According to ML-r2SCAN+rVV10 with HSE06 band edges, a cubic ZrO2 (110)/MoSe2 (0001) stack has a valence band discontinuity ΔE_v (positive if higher in ZrO2) of -1.19 eV. At the ML-HSE06 level, orthorhombic CdLa2O4 [Pnma] shows an estimated E_gap of 3.70 eV. At the ML-r²SCAN level, tetragonal CeRb3Sb2Te6 [P4122] (remark: without LO-TO splitting) shows a top zone-centre optical mode of 157 cm⁻¹. According to ML-r2SCAN+rVV10 with HSE06 band edges, ML MoSe2 on a NiTe2 electrode (remark: this method failed a lab check) has a Schottky barrier Φ_n of 0.80 eV. At the ML-r²SCAN level, amorphous Fe77Hf12Bi11 (remark: a learned potential made the glass; the modulus is about 15% above a fully relaxed glass's) shows a modulus of elasticity of 103 GPa. At the ML-r²SCAN level, amorphous SiO2/HfO2 with an oxide layer of 75% Th and 25% Ta (remark: a learned potential made the glass; this method failed a lab check; the HfO2 is largely crystalline) shows a threshold voltage shift of -0.331 V. According to ML-r2SCAN+rVV10, BL LuTe3 (remark: this method failed a lab check) has a separation work of 0.391 J m⁻². According to ML-r²SCAN, Ca2Ag5Al5 [Pmmm] has a modulus of elasticity in shear of 47.4 GPa. At the ML-r2SCAN+rVV10 level, the (101) surface of Zn5Te4S [I-4] shows an E_vac − E_VBM of 5.61 eV. At the ML-r2SCAN+U+rVV10 level, orthorhombic Ag5VMn3I6Cl12 [Pmmn] shows an estimated E_gap of 0.00 eV. According to ML-r²SCAN, crystalline Mo3NiN4/a-ZrO2 (remark: a learned potential made the glass; this method failed a lab check) has a Φ_m,eff of 3.98 eV. According to ML-r²SCAN, a (210)-oriented surface of cubic MgSc [Pm-3m] has a surface energy σ of 1.28 J m⁻². At the ML-r2SCAN+rVV10 level, Sn (110) on top of Ba2TiO4 (010) (remark: this method failed a lab check) shows an interface separation energy of 0.67 J m⁻². According to ML-r²SCAN, monoclinic Zn3P2O8 [P21/c] has an E_form of -2.13 eV atom⁻¹. According to ML-r²SCAN, monoclinic Zn2Pd2Mg2Sc [C2/m] has a bare plasma frequency ω_pl of 5.04 eV. According to ML-PBEsol+U, tetragonal AmOBr [P4/nmm] has an ε(0) of 15.8.